Estimates, from a fitted model

Columns: ML-estimated refractive index; ML-estimated static permittivity; ML-estimated shear modulus [GPa]; ML-estimated heat of formation [eV/atom]
Ca3Tl2S3O15 = 1.7 10.2 26.7 -2.0
NaGaGeH2O5 = 1.6 6.6 26.7 -1.8
Cs2MoSO6 = 1.7 7.6 11.5 -2.0
Cs2CaCl4(H2O)2 = 1.6 6.3 8.1 -1.8
thallium(I) periodate (TlIO4) = 2.1 13.9 14.2 -0.51
Sr3Ga2Ge3O12 = 1.8 9.7 65 -2.6
Zn2SeO5 = 1.8 8.8 29.0 -1.4
CdSe0.13S0.87 = 2.4 9.1 17.8 -0.77